At the ML-HSE06 level, Al on Ca's site in CaYCuO3 [P21/c] (remark: further charges may be stable) shows an acceptor level (0/-) above E$_{v}$ of 3.02 eV.

At the ML-DD-RSH-CAM level, Br$_{\mathrm{S}}$ in PdPS [P2$_{1}$/c] (remark: further charges may be stable) shows an acceptor level (0/-) above E$_{v}$ of 1.23 eV.

According to ML-HSE06, Mg$_{\mathrm{Y}}$ in Sr$_{6}$Y$_{2}$Al$_{4}$O$_{15}$ [C2] (remark: further charges may be stable) has an acceptor level (0/-) above E$_{v}$ of 0.87 eV.

According to ML-r2SCAN with HSE06 band edges, Fe on Bi's site in BiCuPtS3 [P212121] (remark: further charges may be stable) has an acceptor level (0/-) above E$_{v}$ of 0.63 eV.

According to ML-HSE06, V$_{\mathrm{P}}$ in LiBePS$_{4}$ [I$\bar{4}$] (remark: further charges may be stable) has an acceptor level (0/-) above E$_{v}$ of 2.32 eV.

At the ML-HSE06 level, O$_{\mathrm{F}}$ in Lu(HfO$_{3}$)F [P2$_{1}$/m] (remark: further charges may be stable) shows an acceptor level (0/-) above E$_{v}$ of 1.03 eV.

At the ML-HSE06 level, Pd$_{\mathrm{Sn}}$ in orthorhombic MgSnN$_{2}$ (remark: further charges may be stable) shows an acceptor level (0/-) above E$_{v}$ of 1.77 eV.

At the ML-r2SCAN+rVV10 with HSE06 band edges level, Sr$_{\mathrm{Hf}}$ in HfSrS$_{3}$ [Pnma] (remark: further charges may be stable) shows an acceptor level (0/-) above E$_{v}$ of 0.29 eV.

According to ML-r2SCAN+rVV10 with HSE06 band edges, C$_{\mathrm{Se}}$ in ZnBeSe$_{2}$ [Pna2$_{1}$] (remark: further charges may be stable) has an acceptor level (0/-) above E$_{v}$ of 0.55 eV.

At the ML-DD-RSH-CAM level, Er on Zr's site in ZrTiO4 [P2/c] (remark: further charges may be stable; 4f levels left out) shows an acceptor level (0/-) above E$_{v}$ of 1.22 eV.

According to ML-r2SCAN with HSE06 band edges, Pb$_{\mathrm{F}}$ in Li$_{2}$PbHgF$_{8}$ [C2/m] (remark: further charges may be stable) has an acceptor level (0/-) above E$_{v}$ of 3.47 eV.

According to ML-r2SCAN with HSE06 band edges, Sr$_{\mathrm{P}}$ in Sr$_{10}$BeSiP$_{18}$ [Cm] (remark: further charges may be stable) has an acceptor level (0/-) above E$_{v}$ of 1.25 eV.